# Estimates from a network trained on simulations for possibly hypothetical materials (not first-principles results)

With ML-r²SCAN + spin-orbit coupling, we obtain for K$_2$ScGeSbBr$_{10}$ (space group P2$_1$/c, no. 14) a valence spin splitting of 0.00 meV.

Calculations on C₂H₄AgN₃S₂ (space group No. 14) with ML-r²SCAN + spin-orbit coupling yield a valence spin splitting of 0.00 meV.

With ML-r²SCAN + spin-orbit coupling, we obtain for RbCdLaCl6 (space group P-31c) a valence spin splitting of 0.00 meV.

Calculations on Tl$_6$Ti$_2$O$_7$ (space group P-3, no. 147) with ML-r²SCAN + spin-orbit coupling yield a valence spin splitting of 0.00 meV.

Calculations on silver bismuth disulfide (AgBiS$_2$) (space group I4$_1$/amd, no. 141) with ML-r²SCAN + spin-orbit coupling yield a valence spin splitting of 0.00 meV.

With ML-r²SCAN + spin-orbit coupling, we obtain for SrZn$_4$Se$_5$ (space group P3m1, no. 156) a valence spin splitting of 0.00 meV.

Calculations on C$_{16}$H$_{16}$B$_2$O$_4$Se (space group C2/c, no. 15) with ML-r²SCAN + spin-orbit coupling yield a valence spin splitting of 0.00 meV.

Calculations on carbon disulphide (CS$_2$) (space group Pa-3, no. 205) with ML-r²SCAN + spin-orbit coupling yield a valence spin splitting of 0.00 meV.

Calculations on Sr$_3$SiSb$_2$Se$_4$S$_4$ (space group Pnma, no. 62) with ML-r²SCAN + spin-orbit coupling yield a valence spin splitting of 0.00 meV.

With ML-r²SCAN + spin-orbit coupling, we obtain for boron trioxide (B$_2$O$_3$) (space group R-3, no. 148) a valence spin splitting of 0.00 meV.

With ML-r²SCAN + spin-orbit coupling, we obtain for Rb$_3$Na$_3$MgBr$_8$ (space group Pc, no. 7) a valence spin splitting of 0.04 meV.

Calculations on Al2ReO5 (space group P1) with ML-r²SCAN + spin-orbit coupling yield a valence spin splitting of 17.36 meV.